ScTiSbO$_6$ (P2$_1$2$_1$2), neutral $\mathrm{V_{Ti}}$, Ti-rich by ML-r2SCAN meta-GGA → defect formation energy 15.39 eV
TiAl(101) on SnO2(110) (rutile structure) by ML-r²SCAN+rVV10 with HSE06 band edges → electron barrier -0.51 eV
BaYGaS$_4$ (P2$_1$/m) by ML-r²SCAN+rVV10 → mean electron mass 0.62 electron masses
a-Al$_2$O$_3$ covered by TlSr by ML-r2SCAN meta-GGA (remark: a learned potential made the glass) → unrelaxed work of separation 1.83 J/m²
melt-quenched amorphous Zr$_{0.82}$Ti$_{0.18}$O$_2$ by ML-r²SCAN+rVV10 (remark: a learned potential made the glass) → Young's modulus 139 GPa
Bi$_2$O$_3$ (P$\bar{3}$m1), $\mathrm{Zr_{Bi}}$, in the growth that favours it most by ML-r²SCAN with HSE06 band edges (remark: further charges may be stable) → formation energy with Fermi level in mid gap 0.20 eV
In0.375Al0.0625Ga0.5625P/InAs0.1875P0.8125 on Zn0.625Cd0.375Se(001) by ML-HSE06 + spin-orbit coupling (remark: this method failed a lab check) → hole barrier from the first layer into the second -0.07 eV
PtIn2 on 4H-SiC(000-1) by ML-r2SCAN meta-GGA → interface energy 1.72 J/m²
V2Rh3Pt3 (Pm), (20-1) surface by ML-r2SCAN meta-GGA → surface energy 2.34 J/m²
Cs$_6$Li$_3$B$_2$P$_5$ (R3m), (0001) slab by ML-r²SCAN+rVV10 → surface energy 0.25 J/m²
GePr₂OsO₆ (P2₁/c, #14) by ML-HSE06 hybrid DFT → electronic permittivity 5.27
β-Al$_{1.25}$In$_{0.5}$Ga$_{0.25}$O$_3$/β-(Al$_x$Ga$_{1-x}$)$_2$O$_3$ (x = 0.375) interface, coherently strained to ($\bar{2}$01)-oriented β-Al$_{1.25}$In$_{0.5}$Ga$_{0.25}$O$_3$ by an ML model of a dielectric-dependent hybrid + spin-orbit coupling (remark: this method failed a lab check) → electron barrier from the first layer into the second -0.12 eV
FeAl$_7$Nb$_8$O$_{32}$ (Pm), (001) slab by ML-r2SCAN meta-GGA → ionization potential 7.14 eV
Ti$_8$OY$_3$ (C2/m), neutral $\mathrm{V_{Y}}$, Y-rich by ML-r2SCAN meta-GGA → defect formation energy 2.66 eV
Y3Cu2 (Cmmm), (131) surface by ML-r2SCAN meta-GGA → work function 3.26 eV
BiScSe3 (Pnma), (001) surface by ML-RPBE → adsorption energy of OH by RPBE 1.13 eV
LiMnCrF$_8$ (P2$_1$), (102) slab, from the bulk band edges by ML-HSE06 hybrid DFT → ionization potential 10.34 eV
a-B$_3$Bi$_{82}$La$_{15}$ by ML-r2SCAN meta-GGA (remark: a learned potential made the glass) → density 8.06 g/cm³
La$_2$Cu$_2$O$_5$ (P4$_2$/m), $\mathrm{Cu_{La}}$ by ML-HSE06 hybrid DFT (remark: further charges may be stable) → transition level above valence band (0/-1) 0.64 eV
MgTiO$_3$ (P6$_3$cm), $\mathrm{Al_{Mg}}$, in the growth that favours it most by ML-r²SCAN with HSE06 band edges (remark: further charges may be stable) → formation energy with Fermi level in mid gap -1.55 eV
ScPt$_2$P$_4$ (Fddd) by ML-r2SCAN meta-GGA → mean linear thermal expansion at 300 K 8.4 ppm/K
KY$_2$Tl$_2$SiC$_9$ (P4/mmm) by ML-r²SCAN+rVV10 → shear modulus 41.1 GPa
olivine LiMgPO$_4$, (100) slab by ML-r2SCAN meta-GGA → ionization potential 5.60 eV
La$_2$Mg$_5$Zn$_{12}$ (R$\bar{3}$m) by ML-r²SCAN+rVV10 → bulk modulus 70 GPa
SrSbCuSe$_3$ (Cmcm) by ML-r²SCAN+rVV10 → hole mass 1.19 m_e
melt-quenched amorphous Zn$_{0.58}$In$_{0.25}$W$_{0.17}$O$_{1.465}$ by ML-r²SCAN with HSE06's shift (remark: a learned potential made the glass; this method failed a lab check) → predicted Tauc gap 3.20 eV
Ag$_5$ZnTe$_4$ (Immm) by ML-r2SCAN meta-GGA → plasma frequency 3.33 eV
Au (I4/mmm), dilute-limit As incorporation by ML-r2SCAN meta-GGA → heat of solution from its element 0.91 eV
AgInSi2As4 (I-4) by ML-r²SCANh → static permittivity 13.8
Pt$_3$Ga/H-terminated diamond(111) metal-semiconductor junction by ML-r²SCAN with HSE06 band edges (remark: this method failed a lab check) → electron barrier 4.77 eV
Si/In0.0625Al0.75Ga0.1875As0.8125P0.1875 on Si0.40625Ge0.59375(001) by ML-HSE06 + spin-orbit coupling (remark: this method failed a lab check) → hole barrier from the first layer into the second 0.22 eV
Ho$_4$RuSr$_3$ (Pmmm) by ML-r2SCAN meta-GGA → shear modulus 14.9 GPa